CuZn3SnS5 (P1) by ML-r2SCAN shifted to the HSE06 gap -> linear absorption coefficient (direct transitions, 589 nm) 8 per μm
Li5NaTe6 (C2/m) by ML-r2SCAN+rVV10 -> interband imaginary permittivity ε″ at 5 eV 6.2
Sc5Pt2 (C2/c) by ML-r²SCAN -> interband imaginary permittivity ε″ at 1 eV 25
Ag2ZnSiSe4 (I-42m) by ML-r2SCAN+rVV10 -> estimated V(dE_g/dV) -2.8 eV